Machine-learning estimates, not calculations

- PdCu3 (100)/Na3AgO2 (001): ML-r2SCAN+rVV10 (remark: this method failed a lab check: work of separation) W_sep 0.95 J/m²
- BiGaO3 (100)/hexagonal GaN (10-10): ML-r2SCAN+rVV10 W_sep 2.18 J/m²